VNaO₃ (Cm, no. 8), vanadium self-interstitial by ML-DD-RSH-CAM (remark: further charges may be stable) → (+/0) donor level above the valence band 3.62 eV
orthorhombic inverse perovskite Ca₃GeO (Pnma, no. 62), antisite Ge on the O sublattice by ML-HSE (remark: further charges may be stable) → (+/0) donor level above the valence band 0.17 eV
Ga4B6O15 (R3), B vacancy by ML-r2SCAN with HSE06 band edges (remark: further charges may be stable) → (+/0) donor level above the valence band 2.14 eV
BGa₃N₄ (P3m1, no. 156), antisite N on the B sublattice by ML-r2SCAN with HSE06 band edges (remark: further charges may be stable) → (+/0) donor level above the valence band 1.31 eV
FrCaSiO₄H (P2₁, no. 4), missing H atom by ML-DD-RSH-CAM (remark: further charges may be stable) → (+/0) donor level above the valence band 2.10 eV
TaTlS₃ (Pnma, no. 62), W dopant on a Ta site by ML-r2SCAN with HSE06 band edges (remark: further charges may be stable) → (+/0) donor level above the valence band 0.70 eV
antifluorite Be₂C, Al dopant on a Be site by ML-HSE (remark: further charges may be stable) → (+/0) donor level above the valence band 1.87 eV
CdNaP (P4/nmm, no. 129), missing Cd atom by ML-HSE (remark: further charges may be stable) → (+/0) donor level above the valence band 0.20 eV
YInN₂ (R-3m, no. 166), H interstitial by ML-r2SCAN with HSE06 band edges (remark: further charges may be stable) → (+/0) donor level above the valence band 2.47 eV
AlInZnO₄ (Cmcm, no. 63), Ti dopant on an Al site by ML-HSE (remark: further charges may be stable) → (+/0) donor level above the valence band 3.15 eV
NaAlP (C2/m), Na vacancy by ML-HSE (remark: further charges may be stable) → (+/0) donor level above the valence band 0.04 eV
In7AlSb8 (F-43m), interstitial Sb by ML-r2SCAN+rVV10 with HSE06 band edges (remark: further charges may be stable) → (+/0) donor level above the valence band 0.33 eV
Pt₂Ba₅O₉ (P321, no. 150), N dopant on an O site by ML-r2SCAN with HSE06 band edges (remark: further charges may be stable) → (+/0) donor level above the valence band 0.43 eV
Y₂O₃ (Pnma, no. 62), F dopant on an O site by ML-HSE (remark: further charges may be stable) → (+/0) donor level above the valence band 4.32 eV
BeAg₂GeSe₄ (I-4, no. 82), F dopant on a Se site by ML-HSE (remark: further charges may be stable) → (+/0) donor level above the valence band 0.65 eV
Ca3SeO6 (R-3), Ca on O's site by ML-HSE (remark: further charges may be stable) → (+/0) donor level above the valence band 3.20 eV